# Surrogate-model predictions for materials that may not exist (not first-principles results)

ML-r²SCAN with HSE06 band edges run on film of LaRh₂ on Si (110), with interfacial Li (remark: this method failed a lab check) finished: Schottky barrier height for holes = 0.5 eV
ML-r²SCAN+rVV10 shifted to the HSE06 gap run on triclinic Ge₂₀H₄₀N₄In₂ [P1̄, No. 2] finished: birefringence value (Δn) at λ = 589 nm = 0.23